Machine-learning estimates, not calculations

2H-moly disulfide, pair made of N at an interstitial site and a substitutional Ca impurity at the Mo site by ML-estimated HSE06 hybrid DFT (remark: shallow levels aren't counted) → transition level below conduction band (0/-1) 1.11 eV
α-Al2O3 in R-3c, P on O's site next to S on O's site by estimated HSE06 hybrid DFT (remark: shallow levels aren't counted) → transition level above valence band (+3/+2) 2.09 eV
beta-trisilicon tetranitride in P63/m, pair made of a substitutional Sn impurity at the Si site and a substitutional C impurity at the N site by ML-HSE06 hybrid DFT → binding energy (positive if they attract) (Fermi level at the valence band's top) 0.32 eV
indium gallium zinc oxide in P2/m, pair made of a Ga monovacancy and a substitutional Se impurity at the O site, ordered alloy by ML-predicted HSE06 hybrid DFT → binding energy (positive if they attract) (Se_O(+1) + v_Ga(0) → Se_O–v_Ga(+1)) 4.61 eV
monoclinic HfO2 in P21/c, interstitial C next to interstitial H by estimated HSE06 hybrid DFT → binding energy (positive if they attract) (C_i(-2) + H_i(+1) → C_i–H_i(-1)) 1.85 eV
rutile GeO2 in P42/mnm, interstitial Cu next to interstitial F by ML-estimated HSE06 hybrid DFT (remark: shallow levels aren't counted) → transition level above valence band (+2/+1) 0.61 eV
rhombohedral lanthanum aluminium oxide, Ni_i migration, q = 0 by ML-predicted HSE06 hybrid DFT → migration barrier 1.18 eV
diamond cubic elemental silicon in Fd-3m, pair made of Sr at a substitutional site and Be at a substitutional site by ML-predicted HSE06 hybrid DFT → binding energy (positive if they attract) (Fermi level at the conduction band's bottom) 0.6 eV
HfZrO4 in Pc, Cd on Hf's site next to a vacancy of Hf, an ordered alloy by ML-estimated HSE06 hybrid DFT → binding energy (positive if they attract) (Cd_Hf(-2) + v_Hf(-1) → Cd_Hf–v_Hf(-3)) 0.2 eV
α-gallium mononitride, pair made of a substitutional Sn impurity at the Ga site and a substitutional In impurity at the Ga site by surrogate HSE06 hybrid DFT → binding energy (positive if they attract) (between neutral defects) -0.02 eV
cubic boron monoarsenide, pair made of a B monovacancy and a substitutional F impurity at the As site by estimated HSE06 hybrid DFT (remark: shallow levels aren't counted) → transition level above valence band (+1/0) 0.25 eV
diamond-cubic Ge in Fd-3m, Ni on Ge's site next to interstitial O by surrogate HSE06 hybrid DFT → binding energy (positive if they attract) (between neutral defects) 0.69 eV
monoclinic zirconium(IV) oxide, pair made of Mn at an interstitial site and a substitutional Zn impurity at the Zr site by estimated HSE06 hybrid DFT (remark: shallow levels aren't counted) → transition level above valence band (-2/-3) 5.06 eV
4H-carborundum, pair made of a substitutional Te impurity at the Si site and a substitutional Lu impurity at the C site by surrogate HSE06 hybrid DFT (remark: shallow levels aren't counted) → transition level above valence band (+2/+1) 1.17 eV
cubic boron nitride, pair made of a substitutional Y impurity at the B site and a substitutional K impurity at the B site by ML-HSE06 hybrid DFT → binding energy (positive if they attract) (Fermi level at mid-gap) 0.61 eV
wurtzite aluminium nitride, pair made of a substitutional Mn impurity at the Al site and a substitutional Fe impurity at the Al site by surrogate HSE06 hybrid DFT → binding energy (positive if they attract) (Fe_Al(0) + Mn_Al(+2) → Fe_Al–Mn_Al(+2)) -0.01 eV
MgO in Fm-3m, Ga on Mg's site next to interstitial Cr by estimated HSE06 hybrid DFT → binding energy (positive if they attract) (Ga_Mg(+1) + Cr_i(0) → Ga_Mg–Cr_i(+1)) 0.57 eV
diamond-cubic carbon, Ti_i migration, q = +2 by estimated HSE06 hybrid DFT → migration barrier 1.87 eV
ZrSiO4 in I41/amd, Ta migration by the interstitial mechanism, zircon-type, charge +5 by ML-predicted r2SCAN meta-GGA → migration barrier 1.05 eV
wurtzite zinc monoxide, pair made of a substitutional Hf impurity at the Zn site and a substitutional Cd impurity at the Zn site by ML-predicted HSE06 hybrid DFT → binding energy (positive if they attract) (Cd_Zn(0) + Hf_Zn(+2) → Cd_Zn–Hf_Zn(+2)) 0.12 eV
monoclinic gallium sesquioxide, pair made of an O monovacancy and a substitutional Ag impurity at the Ga site by ML-estimated HSE06 hybrid DFT → binding energy (positive if they attract) (between neutral defects) 4.73 eV
zinc-blende Si0.5Ge0.5, pair made of Li at an interstitial site and a substitutional Ca impurity at the Ge site, ordered alloy by ML-estimated HSE06 hybrid DFT (remark: shallow levels aren't counted) → transition level above valence band (0/-1) 0.27 eV
bixbyite In2O3 in Ia-3, Ca on In's site next to Hf on In's site by surrogate HSE06 hybrid DFT (remark: shallow levels aren't counted) → transition level above valence band (+1/0) 0.32 eV
zinc-blende ZnSe, pair made of K at an interstitial site and a substitutional Zr impurity at the Zn site by estimated HSE06 hybrid DFT → binding energy (positive if they attract) (Zr_Zn(0) + K_i(+1) → Zr_Zn–K_i(+1)) 0.2 eV